Estimated by a model fitted to DFT

YIr₂(111) grown on Sn(110) by estimated r2SCAN+rVV10 => work of separation per unit area 2.89 J/m²
Nb₂C(100) grown on Cr(100) by estimated r2SCAN+rVV10 => work of separation per unit area 3.45 J/m²
YB₁₂(111) grown on LaMg₂(111) by estimated r2SCAN+rVV10 => work of separation per unit area 4.53 J/m²
ThIr₅(112̄1) grown on Cu₂ZnGeSe₄(101) by estimated r2SCAN+rVV10 (remark: this method failed a lab check: work of separation) => work of separation per unit area 2.98 J/m²
DyH₂(111) grown on Li(111) by estimated r2SCAN+rVV10 => work of separation per unit area 1.02 J/m²
MgPd(100) grown on Mg(0001) by estimated r2SCAN+rVV10 => work of separation per unit area 2.9 J/m²
PbBr₂(001) grown on cubic GaN(110) by estimated r2SCAN+rVV10 => work of separation per unit area 0.52 J/m²
ZnPtF₆(011̄2) grown on 4H SiC(112̄0) by estimated r2SCAN+rVV10 => work of separation per unit area 2.36 J/m²
Pm-3m FeCo(110) on Fd-3m ZnCr2O4(100) by estimated r2SCAN+rVV10 (remark: this method failed a lab check: work of separation) => work of separation per unit area 2.33 J/m²
V₃S(110) grown on YB₆(110) by estimated r2SCAN+rVV10 => work of separation per unit area 2.77 J/m²
I4/mcm CuAl2(211) on R-3 CaSnO3(0001) by estimated r2SCAN+rVV10 (remark: this method failed a lab check: work of separation) => work of separation per unit area 0.9 J/m²
PtGe₂(101) grown on CoSi(110) by estimated r2SCAN+rVV10 => work of separation per unit area 2.31 J/m²
Pm-3m Fe4N(110) on R-3m RbLaSe2(10-14) by estimated r2SCAN+rVV10 (remark: this method failed a lab check: work of separation) => work of separation per unit area 1.09 J/m²
Mg(0001) on V-ended V2AlC(0001) (211 MAX structure) by estimated r2SCAN+rVV10 (remark: this method has passed no lab check, and failed one on pairs that react) => interface separation energy 2.74 J/m²
As(0001) grown on RbTmO₂(101̄4) by estimated r2SCAN+rVV10 (remark: this method failed a lab check: work of separation) => work of separation per unit area 0.42 J/m²
P63mc Ru7B3(10-10) on Pnma HfSi(001) by estimated r2SCAN+rVV10 => work of separation per unit area 4.04 J/m²
Bi₂Te₃(0001) grown on RuS₂(100) by estimated r2SCAN+rVV10 => work of separation per unit area 0.62 J/m²
Fd-3m LiZn(111) on F-43m GaSb(111)A by estimated r2SCAN+rVV10 (remark: this method failed a lab check: work of separation) => work of separation per unit area 1.43 J/m²
Na₂Se(111) grown on tetragonal PbTiO₃(100) by estimated r2SCAN+rVV10 => work of separation per unit area 0.92 J/m²
Mg₂Ge(111) grown on SnSe₂(0001) by estimated r2SCAN+rVV10 => work of separation per unit area 0.72 J/m²
W₅Si₃(101) grown on LaGaO₃(110) by estimated r2SCAN+rVV10 (remark: this method failed a lab check: work of separation) => work of separation per unit area 2.23 J/m²
Ta₂GaC(0001) grown on IrGe₄(101̄1) by estimated r2SCAN+rVV10 => work of separation per unit area 3.75 J/m²
SnO₂(100) grown on RuGa₂(111) by estimated r2SCAN+rVV10 => work of separation per unit area 1.47 J/m²
Mo₂B(001) grown on ZrSe₃(001) by estimated r2SCAN+rVV10 (remark: this method failed a lab check: work of separation) => work of separation per unit area 2.92 J/m²
LaCu₂(0001) grown on PtCoO₂(0001) by estimated r2SCAN+rVV10 => work of separation per unit area 4.87 J/m²
Co2Si-structured Ni₂Si(210) covered by Sc(0001) by estimated r2SCAN+rVV10 (remark: this method has passed no lab check, and failed one on pairs that react) => interface separation energy 3.74 J/m²
CoSi(100) grown on Pd₃S(110) by estimated r2SCAN+rVV10 => work of separation per unit area 3.32 J/m²
Ag₂BaSnSe₄(010) grown on CaZn₂P₂(0001) by estimated r2SCAN+rVV10 => work of separation per unit area 0.43 J/m²
Cs₂PtCl₆(111) grown on InN(0001)A by estimated r2SCAN+rVV10 => work of separation per unit area 0.82 J/m²
Al(110) grown on MnSb(101̄1) by estimated r2SCAN+rVV10 => work of separation per unit area 1.95 J/m²
ZnCl₂(110) grown on RbAlF₄(100) by estimated r2SCAN+rVV10 => work of separation per unit area 0.53 J/m²
Ar(100) grown on Ba₂SnO₄(001) by estimated r2SCAN+rVV10 => work of separation per unit area 0.12 J/m²